crystal; symmetry; system; functional; Wigner coherence term as a percentage of total κL
HfSc3Al4SbO15; Cm; at 300 K; ML-r2SCAN meta-GGA; 6
Cd5SeS4; No. 119; temp. 300 K; ML-r2SCAN+rVV10; 2
MgFeGeO4; No. 74; temp. 300 K; ML-r2SCAN+U; 2
BaGeB2C3; No. 64; temp. 300 K; ML-r2SCAN meta-GGA; 1